These calculated values have been blurred a little, so none is exact

Calculations on interstitial Ru diffusion in TiO₂ (space group I4₁/amd) (anatase, q=+4, unpaired electrons: 2) with approximate r2SCAN yield a migration barrier (in all three dimensions) of 1.27 eV.